Learned estimates of DFT results for known or invented materials (not first-principles results)

With ML-PBEsol + spin-orbit coupling, we obtain for TaFe2 (Fd-3m) an electron-phonon resistivity at 300 K of 45 μΩ cm.

With ML-r²SCAN, we obtain for InAgBi2 (P4/nmm, #129) an electron-phonon resistivity at 300 K of 37 μΩ cm.

Calculations on Ca2La5Zr3Al15 (P21) with ML-r²SCAN yield an electron-phonon resistivity at 300 K of 117 μΩ cm.

With ML-r²SCAN, we obtain for EuSb2O6 (P-31m, #162) an electron-phonon resistivity at 300 K of 45 μΩ cm.

With ML-r²SCAN, we obtain for Sr3Te2PtPb3 (Cmcm, #63) an electron-phonon resistivity at 300 K of 78 μΩ cm.

Calculations on ScGa2Al3 (P6/mmm, #191) with ML-r²SCAN yield an electron-phonon resistivity at 300 K of 16 μΩ cm.

With ML-r²SCAN, we obtain for KMg9Cd3P2Ru2 (P3m1) an electron-phonon resistivity at 300 K of 29 μΩ cm.

With ML-r²SCAN, we obtain for Ti6Al2N (Imma) an electron-phonon resistivity at 300 K of 122 μΩ cm.

Calculations on TeAs2Ru2 (P1, #1) with ML-r²SCAN yield an electron-phonon resistivity at 300 K of 68 μΩ cm.

With ML-PBEsol, we obtain for Zr12Sc2Te9Se (Cmmm, #65) an electron-phonon resistivity at 300 K of 76 μΩ cm.

Calculations on Ta4Si3 (P6/mmm, #191) with ML-PBEsol + spin-orbit coupling yield an electron-phonon resistivity at 300 K of 39 μΩ cm.

With ML-r²SCAN, we obtain for SrLa (P4/nmm, #129) an electron-phonon resistivity at 300 K of 68 μΩ cm.

Calculations on Sc9Nb3Fe4 (I4/mmm, #139) with ML-r²SCAN yield an electron-phonon resistivity at 300 K of 124 μΩ cm.

Calculations on Ti2CrSi2 (P4/mbm, #127) with ML-r²SCAN yield an electron-phonon resistivity at 300 K of 46 μΩ cm.

Calculations on Mg2CdBi2 (P-3m1, #164) with ML-r²SCAN yield an electron-phonon resistivity at 300 K of 74 μΩ cm.

Calculations on EuHo2O6 (P4mm, #99) with ML-PBEsol yield an electron-phonon resistivity at 300 K of 60 μΩ cm.

With ML-PBEsol, we obtain for FeZr5 (Cmmm, #65) an electron-phonon resistivity at 300 K of 70 μΩ cm.

Calculations on ScNb2C2 (C2/c, #15) with ML-r²SCAN yield an electron-phonon resistivity at 300 K of 44 μΩ cm.

With ML-r²SCAN, we obtain for BaAuPb (P-6m2) an electron-phonon resistivity at 300 K of 57 μΩ cm.

With ML-r²SCAN, we obtain for HgHf4N3 (P63/mmc, #194) an electron-phonon resistivity at 300 K of 41 μΩ cm.

Calculations on Mn2As (Pnma) with ML-r²SCAN yield an electron-phonon resistivity at 300 K of 87 μΩ cm.

With ML-r²SCAN, we obtain for Zr16SiP3Au4 (P4/mcc, #124) an electron-phonon resistivity at 300 K of 80 μΩ cm.

With ML-r²SCAN, we obtain for TcMnOs6 (P-6m2, #187) an electron-phonon resistivity at 300 K of 16 μΩ cm.

With ML-PBEsol, we obtain for Y4Sn2Ge (C2/m, #12) an electron-phonon resistivity at 300 K of 91 μΩ cm.

With ML-PBEsol, we obtain for CsPt3Ga4 (P4/mmm, #123) an electron-phonon resistivity at 300 K of 26 μΩ cm.

With ML-r²SCAN, we obtain for Hf3VN (Pm, #6) an electron-phonon resistivity at 300 K of 86 μΩ cm.

Calculations on La2Rh2Be (C2/c) with ML-PBEsol yield an electron-phonon resistivity at 300 K of 85 μΩ cm.

Calculations on Zr2ScB6 (P6/mmm, #191) with ML-PBEsol yield an electron-phonon resistivity at 300 K of 7 μΩ cm.

With ML-PBEsol, we obtain for Gd5Ru2B6 (R-3m) an electron-phonon resistivity at 300 K of 80 μΩ cm.

Calculations on Ta3B3N (Cmcm, #63) with ML-r²SCAN yield an electron-phonon resistivity at 300 K of 30 μΩ cm.

With ML-r²SCAN, we obtain for Ge5Sn3O (P63/mcm, #193) an electron-phonon resistivity at 300 K of 61 μΩ cm.

With ML-r²SCAN, we obtain for Si8W3C (C2/m) an electron-phonon resistivity at 300 K of 27 μΩ cm.